ML-r2SCAN+rVV10 predicts that K2Ca4Ag2Br3Cl9 (P-1) has a hole effective mass of 6.0 m_0.
ML-DFT (r2SCAN) gives amorphous Zr71N29 (remark: a learned potential made the glass) an energy of formation ΔE<sub>f</sub> of -0.92 eV per atom.
ML-hybrid DFT (HSE06) gives a S vacancy (V<sub>S</sub>) in TlCu<sub>7</sub>S<sub>4</sub> (P4/n) (remark: further charges may be stable) an E(0/+) - E<sub>VBM</sub> of 0.43 eV.
ML-r2SCAN+rVV10 predicts that NaLi2SF (I4/mcm) has a predicted E<sub>g</sub> of 4.18 eV.
ML-DFT (r2SCAN) predicts that NdGeH (Cmcm) has an incompressibility of 78 GPa.
ML-r2SCAN+rVV10 gives 1L-PtTe<sub>2</sub> contacted by Ni (111) a work of adhesion W<sub>adh</sub> for rigid separation of 1.68 J/m^2.
ML-hybrid DFT (HSE06) predicts that F substituting for O (F<sub>O</sub>) in potassium pertechnetate (I4<sub>1</sub>/a) (remark: further charges may be stable) has an E(0/+) - E<sub>VBM</sub> of 2.82 eV.
ML-r2SCAN+rVV10 with HSE06 band edges gives 1L-MoSi<sub>2</sub>N<sub>4</sub> contacted by Ta<sub>2</sub>Se (remark: this method failed a lab check) an electron Schottky barrier of 0.29 eV.
ML-DFT (r2SCAN) gives La<sub>2</sub>Y<sub>12</sub>OsSe<sub>11</sub>S<sub>2</sub> (C2) a Drude plasma frequency of 2.28 eV.
an ML model of a dielectric-dependent hybrid + spin-orbit coupling predicts that the junction between SrHf<sub>0.5</sub>Sn<sub>0.5</sub>O<sub>3</sub> and Ca<sub>0.5</sub>Pb<sub>0.5</sub>ZrO<sub>3</sub>, strained to LaScO<sub>3</sub> (001) (remark: this method failed a lab check) has a valence band offset ΔE<sub>v</sub> (positive if lower in Ca<sub>0.5</sub>Pb<sub>0.5</sub>ZrO<sub>3</sub>) of -1.66 eV.
ML-DFT (r2SCAN) gives Ni3Pd2Zn4 (C2/m) a predicted E<sub>g</sub> of 0.00 eV.
ML-HSE06 + spin-orbit coupling gives the junction between In<sub>0.625</sub>Ga<sub>0.375</sub>As<sub>0.5625</sub>P<sub>0.4375</sub> and Hg<sub>0.1875</sub>Zn<sub>0.25</sub>Cd<sub>0.3125</sub>Mg<sub>0.25</sub>Se, strained to InP (001) (remark: this method failed a lab check) a conduction band offset ΔE<sub>c</sub> (positive if lower in In<sub>0.625</sub>Ga<sub>0.375</sub>As<sub>0.5625</sub>P<sub>0.4375</sub>) of 0.00 eV.
ML-DFT (r2SCAN) gives amorphous SiO<sub>2</sub>/HfO<sub>2</sub> with a dipole layer of Ag oxide (remark: a learned potential made the glass; this method failed a lab check; the HfO2 is largely crystalline) a change in threshold voltage of -0.945 V.
an ML model of the study of adsorption in HSE06+D4 (starting from r2SCAN's structures) gives the (103) surface of Pd5Pt6Bi (Immm) a CO adsorption energy (HSE06+D4) of -2.32 eV.
ML-r2SCAN+rVV10 gives AlInBi<sub>6</sub>S<sub>12</sub> (P-42m) a hole effective mass of 1.22 m_0.
ML-DFT (r2SCAN) predicts that YCr2Si2 (I4/mmm) has a Drude plasma frequency of 3.11 eV.